Surrogate-model predictions for known or invented materials (not first-principles results):

Q: What does ML-DFT (r2SCAN) give for Ni4PtIn5 (space group P4/mmm, #123)?
A: The average speed of sound is 2.22 km/s.

Task: estimate the ML-DFT (r2SCAN) result for SrLaMn2Ni4 (space group Cmmm, #65).
Answer: average speed of sound 2.56 km/s

Task: estimate the ML-r2SCAN+rVV10 result for SrSb2SO3 (space group Immm, #71).
Answer: average speed of sound 2.30 km/s

Task: estimate the ML-r2SCAN+rVV10 result for Cs6BaAlPo3Se3 (space group P1).
Answer: average speed of sound 1.30 km/s

Task: estimate the ML-DFT (r2SCAN) result for VRuGe (space group P4/nmm, #129).
Answer: average speed of sound 3.39 km/s

Task: estimate the ML-r2SCAN+rVV10 result for ScYInTe3 (space group P1, #1).
Answer: average speed of sound 2.05 km/s

Q: What does ML-DFT (r2SCAN) give for VAsO4 (space group P-1, #2)?
A: The average speed of sound is 3.63 km/s.

Task: estimate the ML-r2SCAN+rVV10 result for MgCrIn3Te2Se5 (space group P-1).
Answer: average speed of sound 2.00 km/s

Q: What does ML-DFT (r2SCAN) give for Ti2MoAl (space group P4/mmm, #123)?
A: The average speed of sound is 3.83 km/s.

Q: What does ML-r2SCAN+U give for V3Mn(PSb4)4 (space group Pm, #6)?
A: The average speed of sound is 2.64 km/s.

Task: estimate the ML-DFT (r2SCAN) result for Na4IrIn (space group F-43m, #216).
Answer: average speed of sound 1.75 km/s

Task: estimate the ML-DFT (r2SCAN) result for Be3P4 (space group Fdd2).
Answer: average speed of sound 5.93 km/s

Q: What does ML-DFT (r2SCAN) give for Al(PdO3)F (space group P2_1/c, #14)?
A: The average speed of sound is 4.68 km/s.

Task: estimate the ML-DFT (r2SCAN) result for ScAl2 (space group Imma, #74).
Answer: average speed of sound 5.23 km/s

Task: estimate the ML-DFT (r2SCAN) result for MnCrTiS4 (space group Cm, #8).
Answer: average speed of sound 3.73 km/s

Q: What does ML-DFT (r2SCAN) give for Ba2Zn4GeSi3 (space group P-4m2, #115)?
A: The average speed of sound is 2.96 km/s.

Q: What does ML-DFT (r2SCAN) give for Pd2MnSb (space group I4/mmm)?
A: The average speed of sound is 2.01 km/s.

Task: estimate the ML-DFT (r2SCAN) result for ZrW2Mn (space group P4/nmm).
Answer: average speed of sound 2.86 km/s

Q: What does ML-DFT (r2SCAN) give for Ti3V3Au2 (space group R32)?
A: The average speed of sound is 3.38 km/s.

Q: What does ML-DFT (r2SCAN) give for Mg3CuSn3 (space group P6_3/mmc, #194)?
A: The average speed of sound is 1.89 km/s.

Q: What does ML-DFT (r2SCAN) give for La2Co3NiP4 (space group P-4m2)?
A: The average speed of sound is 3.95 km/s.

Q: What does ML-r2SCAN+rVV10 give for LiCa2C6S2 (space group R3m, #160)?
A: The average speed of sound is 5.10 km/s.

Q: What does ML-DFT (r2SCAN) give for Zr2Ti4Ga24Ru3 (space group P4/mmm, #123)?
A: The average speed of sound is 3.24 km/s.

Q: What does ML-DFT (r2SCAN) give for Ca3Ag2Zn2P4 (space group P-3m1, #164)?
A: The average speed of sound is 3.34 km/s.